an ML model of the study of adsorption in HSE06 (starting from r²SCAN's structures) gives O₅Al₅Sn(0001) surface [P6̄m2] a HSE06 ΔE_ads(H) of -0.40 eV.
ML-RPBE predicts that Hf₃Zn₃B(111) surface [Fd3̄m] has a hydrogen adsorption energy calculated with the RPBE functional of -1.15 eV.